Please note that all values here are machine-learned estimates of the indicated method's results, not actual calculations or measurements. Some random noise has been added.

We consider a vacancy left by a missing Ga atom and Au on the Ga sublattice on neighbouring sites in InGaAs2 (remark: all defects neutral), for which the ML-estimated HSE06 defect-pair binding energy is 0.1 eV.
The predicted interface segregation energy (lowest-energy interface site minus semiconductor bulk site) for an interface between Yb (fcc) and SiGe(110) containing an interstitial Cl atom (remark: an idealized interface), using ML-estimated r2SCAN, is about -5.5 eV.
System: a complex of substitutional La on the Si site and the Se-on-Si substitution at nearest-neighbour separation in Si; functional: ML-estimated HSE06; neutral-pair binding energy: about 2.40 eV.
For the interfacial segregation energy (energy at the preferred interface site, taking the semiconductor interior as zero) for the O_i defect in the interfacial region of In/Si(111) (remark: an idealized interface), the ML-estimated r2SCAN value is -0.47 eV.
Q: What is the ML-estimated r2SCAN+rVV10 interfacial work of separation (both surfaces relaxed, impurity retained by the one that binds it more strongly) for In(101)/rock salt-type ZrC(001) with 5.4 N atoms per square nanometre between film and substrate (remark: this method has passed no lab check, and failed one on pairs that react)? A: about 1.04 J/m².
When a substitutional Te atom at the interface between SrSi (relaxed from COD 1538529) and Si(110) (remark: an idealized interface) is treated with ML-estimated r2SCAN, the segregation energy per atom (most stable interface position minus a position inside the semiconductor) is -2.5 eV.
According to ML-estimated HSE06, the pairing energy (isolated neutral defects minus neutral pair, positive if bound) for cuprite Cu2O with Mo substituting for Cu sitting right next to a vacancy left by a missing Cu atom equals 1.95 eV.
The ML-estimated HSE06 number for the pair binding strength (energy by which the neutral pair lies below its separate neutral constituents) of monoclinic ZrO2 containing Se at a site normally held by O and S occupying one O site as nearest neighbours is 0.2 eV.
When Te on the Si sublattice in the interfacial region of VN/Si(001) (remark: an idealized interface) is treated with ML-estimated r2SCAN, the interfacial segregation energy is about -2.9 eV.
System: the 1NN complex of the Li interstitial with a single B vacancy in cubic BN; functional: ML-estimated HSE06; neutral-pair binding energy: about 8.2 eV.
